Estimated by a model fitted to DFT

With ML-HSE06, we obtain for the scandium–nitrogen complex (Sc<sub>Zn</sub>–N<sub>O</sub>) in wurtzite ZnO (space group #186) a complex binding energy for E<sub>F</sub> at the VBM (> 0 is attractive) of -1.41 eV.

With surrogate HSE06, we obtain for the zirconium–silicon complex (Zr<sub>Ga</sub>–Si<sub>Ga</sub>) in wurtzite GaN a complex binding energy for Si<sub>Ga</sub>[+] + Zr<sub>Ga</sub>[+] ⇌ (Si<sub>Ga</sub>–Zr<sub>Ga</sub>)[2+] (> 0 is attractive) of -0.38 eV.

Calculations on Sr<sub>i</sub> diffusion in magnesium oxide (MgO) (space group #225) (rock-salt, q = +2) with ML-r2SCAN yield a migration barrier of 1.9 eV.

Calculations on the fluorine–barium complex (F<sub>O</sub>–Ba<sub>Si</sub>) in zircon-type ZrSiO<sub>4</sub> with estimated HSE06 (remark: shallow levels aren't counted) yield a trap level E<sub>t</sub> − E<sub>v</sub> (0/-) of 2.22 eV.

With ML-r2SCAN, we obtain for Mn migration by the interstitial mechanism in TiO2 (space group P42/mnm) (rutile, charge +2) a migration barrier of 0.76 eV.

With ML-HSE06, we obtain for the iron–tungsten complex (Fe<sub>i</sub>–W<sub>Hf</sub>) in o-HfO<sub>2</sub> (space group #29) (remark: shallow levels aren't counted) a trap level E<sub>t</sub> − E<sub>v</sub> (3-/4-) of 5.36 eV.

With ML-estimated HSE06, we obtain for the fluorine–copper complex (F<sub>i</sub>–Cu<sub>i</sub>) in 4H-SiC (space group #186) a complex binding energy for Cu<sub>i</sub>[-] + F<sub>i</sub>[-] ⇌ (Cu<sub>i</sub>–F<sub>i</sub>)[2-] (> 0 is attractive) of 0.01 eV.

With ML-estimated HSE06, we obtain for the carbon–silicon complex (C<sub>i</sub>–Si<sub>Al</sub>) in alpha-Al<sub>2</sub>O<sub>3</sub> (remark: shallow levels aren't counted) a trap level E<sub>t</sub> − E<sub>v</sub> (+/0) of 4.64 eV.

Calculations on the phosphorus–silver complex (P<sub>Si</sub>–Ag<sub>Si</sub>) in α-quartz SiO<sub>2</sub> with ML-estimated HSE06 (remark: shallow levels aren't counted) yield a trap level E<sub>t</sub> − E<sub>v</sub> (+/0) of 0.96 eV.

With ML-predicted HSE06, we obtain for Ge on Ca's site next to In on Ca's site in CaF2 (space group Fm-3m) a complex binding energy for Ge<sub>Ca</sub>[2-] + In<sub>Ca</sub>[+] ⇌ (Ge<sub>Ca</sub>–In<sub>Ca</sub>)[-] (> 0 is attractive) of 1.25 eV.

With ML-HSE06, we obtain for Mg on Ga's site next to a vacancy of Ga in zinc-blende GaSb (space group F-43m) a complex binding energy for Mg<sub>Ga</sub>[-] + V<sub>Ga</sub>[-] + h⁺ ⇌ (Mg<sub>Ga</sub>–V<sub>Ga</sub>)[-] (> 0 is attractive) of 0.27 eV.

With surrogate HSE06, we obtain for O on Si's site next to interstitial Cr in Si2N2O (space group Cmc21) a complex binding energy for O<sub>Si</sub>[0] + Cr<sub>i</sub>[+] ⇌ (O<sub>Si</sub>–Cr<sub>i</sub>)[+] (> 0 is attractive) of 2.19 eV.

With ML-estimated r2SCAN, we obtain for the tellurium–vacancy pair moving on the oxygen sublattice in zirconium oxide (ZrO<sub>2</sub>) (space group #14) (monoclinic, q = 0) a migration barrier of 3.17 eV.

Calculations on Hf on B's site next to interstitial N in cubic BAs (space group F-43m) with ML-HSE06 yield a complex binding energy for neutral pair from neutral constituents (> 0 is attractive) of 2.19 eV.

Calculations on the carbon–beryllium complex (C<sub>Al</sub>–Be<sub>Al</sub>) in wurtzite AlN with ML-predicted HSE06 (remark: shallow levels aren't counted) yield a trap level E<sub>t</sub> − E<sub>v</sub> (3-/4-) of 5.57 eV.

Calculations on the sodium–magnesium complex (Na<sub>i</sub>–Mg<sub>C</sub>) in diamond (C) with estimated HSE06 (remark: shallow levels aren't counted) yield a trap level E<sub>t</sub> − E<sub>v</sub> (0/-) of 2.24 eV.

With ML-HSE06, we obtain for F on Ge's site next to O on Ge's site in diamond-cubic Ge (space group Fd-3m) a complex binding energy for F<sub>Ge</sub>[0] + O<sub>Ge</sub>[0] ⇌ (F<sub>Ge</sub>–O<sub>Ge</sub>)[0] (> 0 is attractive) of 2.59 eV.

With estimated HSE06, we obtain for I migration by the interstitial mechanism in SnO2 (space group P42/mnm) (rutile, charge +3) a migration barrier of 1.28 eV.

With ML-predicted HSE06, we obtain for Ge on Si's site next to interstitial K in β-Si3N4 (space group P63/m) a complex binding energy for E<sub>F</sub> at the CBM (> 0 is attractive) of 0.23 eV.

With estimated HSE06, we obtain for Cl<sub>i</sub> diffusion in lanthanum oxide (La<sub>2</sub>O<sub>3</sub>) (space group #164) (hexagonal, q = +3) a migration barrier of 1.71 eV.

With ML-HSE06, we obtain for the lithium–copper complex (Li<sub>Ga</sub>–Cu<sub>Ga</sub>) in zinc-blende GaAs (space group #216) (remark: shallow levels aren't counted) a trap level E<sub>t</sub> − E<sub>v</sub> (-/2-) of 0.38 eV.

Calculations on the nitrogen–carbon complex (N<sub>i</sub>–C<sub>S</sub>) in 2H-MoS<sub>2</sub> (space group #194) with surrogate HSE06 (remark: shallow levels aren't counted) yield a trap level E<sub>t</sub> − E<sub>v</sub> (0/-) of 0.65 eV.

With ML-predicted HSE06, we obtain for Ta<sub>i</sub> diffusion in ordered Si<sub>0.5</sub>Ge<sub>0.5</sub> (space group #216) (ordered zinc-blende, q = -1) a migration barrier of 2.09 eV.

Calculations on In on W's site next to P on W's site in 2H-WSe2 (space group P63/mmc) with estimated HSE06 yield a complex binding energy for In<sub>W</sub>[-] + P<sub>W</sub>[+] ⇌ (In<sub>W</sub>–P<sub>W</sub>)[0] (> 0 is attractive) of 0.68 eV.

With ML-estimated HSE06, we obtain for a complex of the vanadium interstitial and substitutional sulfur on the oxygen site in c-In<sub>2</sub>O<sub>3</sub> (remark: shallow levels aren't counted) a trap level E<sub>t</sub> − E<sub>v</sub> (2+/+) of 2.21 eV.

With surrogate HSE06, we obtain for the zinc–aluminum complex (Zn<sub>Ga</sub>–Al<sub>Zn</sub>) in indium gallium zinc oxide (InGaZnO<sub>4</sub>) (space group #10) (alloy with ordered site occupancy) a complex binding energy for Al<sub>Zn</sub>[+] + Zn<sub>Ga</sub>[0] ⇌ (Al<sub>Zn</sub>–Zn<sub>Ga</sub>)[+] (> 0 is attractive) of 0.1 eV.

Calculations on the selenium–copper complex (Se<sub>O</sub>–Cu<sub>Zr</sub>) in ordered Hf<sub>0.5</sub>Zr<sub>0.5</sub>O<sub>2</sub> (space group #7) (alloy with ordered site occupancy) with estimated HSE06 yield a complex binding energy for neutral pair from neutral constituents (> 0 is attractive) of 3.34 eV.

With ML-estimated HSE06, we obtain for the fluorine–chlorine complex (F<sub>i</sub>–Cl<sub>i</sub>) in diamond cubic Si (remark: shallow levels aren't counted) a trap level E<sub>t</sub> − E<sub>v</sub> (2+/0) of 0.22 eV.

With estimated HSE06, we obtain for the chromium–hafnium complex (Cr<sub>i</sub>–Hf<sub>Ge</sub>) in rutile GeO<sub>2</sub> (remark: shallow levels aren't counted) a trap depth E<sub>c</sub> − E<sub>t</sub> (+/0) of 0.46 eV.

With estimated HSE06, we obtain for the chlorine–boron complex (Cl<sub>O</sub>–B<sub>Ga</sub>) in monoclinic Ga<sub>2</sub>O<sub>3</sub> a complex binding energy for B<sub>Ga</sub>[+] + Cl<sub>O</sub>[+] ⇌ (B<sub>Ga</sub>–Cl<sub>O</sub>)[2+] (> 0 is attractive) of 0.39 eV.

Calculations on the phosphorus–fluorine complex (P<sub>O</sub>–F<sub>O</sub>) in wurtzite BeO (space group #186) with estimated HSE06 (remark: shallow levels aren't counted) yield a trap level E<sub>t</sub> − E<sub>v</sub> (2+/+) of 2.32 eV.

Calculations on Be<sub>i</sub> diffusion in zinc sulfide (ZnS) (space group #216) (zinc-blende, q = +2) with ML-predicted r2SCAN yield a migration barrier of 0.8 eV.